These notes report only estimates from a machine-learned model of what the named methods would give, not calculations or measurements. Some random noise has been added.

Using estimated hybrid DFT (HSE06), we find that the binding energy (> 0 is attractive) for neutral pair from neutral constituents for a pair made of vanadium at the Si position and a W interstitial in zircon (ZrSiO4) is 1.4 eV.
What does estimated hybrid DFT (HSE06) give for the pair binding energy (neutral pair from neutral constituents, energy released on pairing) of the complex formed by a Cd substitutional on Al and a Li substitutional on Al in alpha-aluminum oxide (R-3c, No. 167)? about -0.9 eV.
Property: pairing energy (isolated defects minus complex) for neutral pair from neutral constituents; system: Bi on Te's site next to Mn on Zn's site in ZnTe (F-43m); estimated hybrid DFT (HSE06) value: 2.24 eV.
System: a Sb–Si defect pair (Sb_N–Si_N) in wurtzite GaN; functional: estimated hybrid DFT (HSE06); E_bind for neutral defects (positive means attraction): 1.6 eV.
With estimated hybrid DFT (HSE06), the binding energy (positive if they attract) (between neutral defects) for F(i)-V(P) in zinc-blende InP (F-43m) is about 2.6 eV.
With exchange and correlation described by estimated hybrid DFT (HSE06), the association energy (neutral pair from neutral constituents, positive means attraction) for the B-As pair (B_i–As_C) in 4H-SiC (No. 186) is 0.1 eV.
Note on interstitial Au next to interstitial S in cubic BAs (F-43m): binding energy (positive if they attract) (between neutral defects) with estimated hybrid DFT (HSE06) is about 1.6 eV.
Density functional theory with estimated hybrid DFT (HSE06) puts the Eb (neutral pair from neutral constituents, positive if bound) for Zn on B's site next to interstitial B in hexagonal BN at 7.45 eV.
The entry for a single fluorine atom replacing Se with one silver atom adsorbed on the sheet as its nearest neighbour in monolayer WSe<sub>2</sub> records the estimated hybrid DFT (HSE06) neutral-pair binding energy as 0.9 eV.
